Rough figures, taken from calculations and perturbed at random

Formula, Space group, System, Theory, Remark, (+7/+5) level measured from the valence band maximum [eV]
monoclinic HfO2, P21/c, complex of a S_O substitution and Y in place of one Hf atom, approximate HSE06, S_O–Y_Hf(+7) may not be converged; the host may rearrange around S_O–Y_Hf(+5); S_O–Y_Hf(+5) may not be converged; a level of S_O–Y_Hf may be missing, 0.12